Surrogate-model predictions

ML-predicted r2SCAN+rVV10 predicts that Pt2Si3 (0001) on ZrSiO4 (100) (remark: this method failed a lab check: work of separation) has a work per unit area to separate the interface into two free surfaces of 1.18 J/m^2. ML-predicted r2SCAN+rVV10 gives DyH2 (110) on Hf2Te (100) a work per unit area to separate the interface into two free surfaces of 1.47 J/m^2. ML-predicted r2SCAN+rVV10 predicts that Pm-3m TiRu(110) on Pnnm FeSe2(001) (remark: this method failed a lab check: work of separation) has a work per unit area to separate the interface into two free surfaces of 3.2 J/m^2. ML-predicted r2SCAN+rVV10 gives Fd-3m ZrMo2(111) on Pm-3m TmIn3(100) a work per unit area to separate the interface into two free surfaces of 3.5 J/m^2. ML-predicted r2SCAN+rVV10 predicts that Co2Si (100) on Ru (0001) has a work per unit area to separate the interface into two free surfaces of 4.69 J/m^2. ML-predicted r2SCAN+rVV10 predicts that CoSi2 (111) on Ba3As2O8 (0001) (remark: this method failed a lab check: work of separation) has a work per unit area to separate the interface into two free surfaces of 0.51 J/m^2. ML-predicted r2SCAN+rVV10 gives Fe3Al2Si4 (010) on Ca (100) a work per unit area to separate the interface into two free surfaces of 2.01 J/m^2. ML-predicted r2SCAN+rVV10 gives MoP (0001) on BaGeF6 (01-12) (remark: this method failed a lab check: work of separation) a work per unit area to separate the interface into two free surfaces of 1.03 J/m^2. ML-predicted r2SCAN+rVV10 predicts that Ti3AlC2 (0001) on Ho (10-11) has a work per unit area to separate the interface into two free surfaces of 3.03 J/m^2. ML-predicted r2SCAN+rVV10 gives BaTe3 (100) on Pr2O2Te (101) a work per unit area to separate the interface into two free surfaces of 0.59 J/m^2. ML-predicted r2SCAN+rVV10 gives Co2AlSi2 (11-20) on FePt (101) a work per unit area to separate the interface into two free surfaces of 3.5 J/m^2. ML-predicted r2SCAN+rVV10 predicts that HfSi (001) on TaSe3 (10-1) has a work per unit area to separate the interface into two free surfaces of 0.93 J/m^2. ML-predicted r2SCAN+rVV10 predicts that TmAu (110) on YPO4 (110) (remark: this method failed a lab check: work of separation) has a work per unit area to separate the interface into two free surfaces of 1.3 J/m^2. ML-predicted r2SCAN+rVV10 predicts that HoMg (110) on TiIr3 (100) has a work per unit area to separate the interface into two free surfaces of 4.33 J/m^2. ML-predicted r2SCAN+rVV10 gives PtSe2 (0001) on WSe2 (0001) (remark: this method failed a lab check: work of separation) a work per unit area to separate the interface into two free surfaces of 0.33 J/m^2. ML-predicted r2SCAN+rVV10 predicts that NiB (110) on CaMg2Sb2 (0001) (remark: this method failed a lab check: work of separation) has a work per unit area to separate the interface into two free surfaces of 2.1 J/m^2.